Machine-learning estimates, not calculations

YB2(10-10) with a Co2FeSi(111) overlayer | ML-predicted r²SCAN+rVV10 | work of separation: 6.4 J/m²